Machine-learning estimates for real and hypothetical materials

Im-3m Li(100) on C2/m AlNbO4(110) | ML-r2SCAN+rVV10 with HSE06 band edges (remark: this method failed a lab check) | n-type Schottky barrier height 0.4 eV
V2AlC(0001)/InF3(01-12) interface | ML-r2SCAN+rVV10 with HSE06 band edges (remark: this method failed a lab check) | n-type Schottky barrier height 0.2 eV